Estimates from a network trained on simulations (not first-principles results).

Q: What does ML-r2SCAN+rVV10 give for monoclinic HfRb$_2$F$_6$ (No. 12)?
A: The energy difference between the first and second conduction bands is 0.72 eV.

Task: estimate the ML-r2SCAN+rVV10 result for Ra3Hf2S7 (I4/mmm).
Answer: energy difference between the first and second conduction bands 0.10 eV